Estimated by a model fitted to DFT

{"compound": "Pnma SrSnO₃ (001) grown on Fddd Ag₂SeO₄ (011)", "method": "ML-predicted r2SCAN+rVV10", "ideal work of separation [J m⁻²]": 1.3}
{"compound": "Im3̄m W (111) grown on I4/mcm CoSn₂ (110)", "method": "ML-predicted r2SCAN+rVV10", "ideal work of separation [J m⁻²]": 3.9}
{"compound": "F-43m ZnS(100) on I4/mmm Sr4As2O(001)", "method": "ML-predicted r2SCAN+rVV10", "ideal work of separation [J m⁻²]": 1.1}
{"compound": "R3̄ ZnPdF₆ (0001) grown on R3̄c AlF₃ (0001)", "method": "ML-predicted r2SCAN+rVV10", "ideal work of separation [J m⁻²]": 0.5}
{"compound": "Cmcm TaB(010) on P42/mnm NiF2(100)", "method": "ML-predicted r2SCAN+rVV10", "remark": "this method failed a lab check: work of separation", "ideal work of separation [J m⁻²]": 1.7}
{"compound": "R3̄c LaCuO₃ (112̄0) grown on P6/mmm ThNi₂ (101̄0)", "method": "ML-predicted r2SCAN+rVV10", "ideal work of separation [J m⁻²]": 5.9}
{"compound": "F-43m AgI(110) on Amm2 BaTiO3(010)", "method": "ML-predicted r2SCAN+rVV10", "ideal work of separation [J m⁻²]": 0.4}
{"compound": "P6₃/mmc MoSe₂ (0001) grown on P3̄m1 HfS₂ (0001)", "method": "ML-predicted r2SCAN+rVV10", "ideal work of separation [J m⁻²]": 0.3}
{"compound": "I41/amd Sn(110) on Pmmn Ag3Sn(021)", "method": "ML-predicted r2SCAN+rVV10", "ideal work of separation [J m⁻²]": 1.3}
{"compound": "Pnma Cr₃C (010) grown on I4/mmm Ca₄As₂O (101)", "method": "ML-predicted r2SCAN+rVV10", "remark": "this method failed a lab check: work of separation", "ideal work of separation [J m⁻²]": 2.3}
{"compound": "I4/mcm Ta₂Si (101) grown on R3̄m Sr₂NI (101̄4)", "method": "ML-predicted r2SCAN+rVV10", "remark": "this method failed a lab check: work of separation", "ideal work of separation [J m⁻²]": 1.4}
{"compound": "R3̄m Ti₅Al₂C₃ (0001) grown on I4/mcm Hf₂Ge (211)", "method": "ML-predicted r2SCAN+rVV10", "ideal work of separation [J m⁻²]": 3.8}
{"compound": "Pm3̄m LaSn₃ (100) grown on Fm3̄m AgCl (100)", "method": "ML-predicted r2SCAN+rVV10", "remark": "this method failed a lab check: work of separation", "ideal work of separation [J m⁻²]": 1.1}
{"compound": "4H SiC (0001)B grown on R3̄m NaRhO₂ (0001)", "method": "ML-predicted r2SCAN+rVV10", "ideal work of separation [J m⁻²]": 1.9}
{"compound": "P6/mmm SrAg₅ (0001) grown on P6₃/mmc Mg (0001)", "method": "ML-predicted r2SCAN+rVV10", "ideal work of separation [J m⁻²]": 1.7}
{"compound": "Fd3̄m Bi₂Ru₂O₇ (111) grown on P4/mmm MnPd (110)", "method": "ML-predicted r2SCAN+rVV10", "ideal work of separation [J m⁻²]": 2.5}
{"compound": "Pm3̄m RuAl (111) grown on I4̄2d CuGaTe₂ (110)", "method": "ML-predicted r2SCAN+rVV10", "remark": "this method failed a lab check: work of separation", "ideal work of separation [J m⁻²]": 2.6}
{"compound": "P6/mmm LaGa₂ (101̄2) grown on Im3̄m W (100)", "method": "ML-predicted r2SCAN+rVV10", "ideal work of separation [J m⁻²]": 4}
{"compound": "Be(0001) on TiC(110) (rock salt structure)", "method": "ML-predicted r2SCAN+rVV10", "remark": "this method has passed no lab check, and failed one on pairs that react", "ideal work of separation [J m⁻²]": 4.5}
{"compound": "C2/m Ni₃Sn₄ (100) grown on Pnma SrRuO₃ (010)", "method": "ML-predicted r2SCAN+rVV10", "ideal work of separation [J m⁻²]": 2.6}
{"compound": "interface between Ga (010) and MgO (110)", "method": "ML-predicted r2SCAN+rVV10", "remark": "this method failed a lab check: a work of adhesion's change between two substrates", "ideal work of separation [J m⁻²]": 1.3}
{"compound": "Pm3̄m YAg (110) grown on P6₃mc ZnO (112̄0)", "method": "ML-predicted r2SCAN+rVV10", "remark": "this method failed a lab check: work of separation", "ideal work of separation [J m⁻²]": 2.4}
{"compound": "P3̄m1 PdTe₂ (0001) grown on I4/mmm Ba₂ZrO₄ (001)", "method": "ML-predicted r2SCAN+rVV10", "remark": "this method failed a lab check: work of separation", "ideal work of separation [J m⁻²]": 0.5}
{"compound": "Pnma Co2Si(100) on Im-3m Na(110)", "method": "ML-predicted r2SCAN+rVV10", "ideal work of separation [J m⁻²]": 1.6}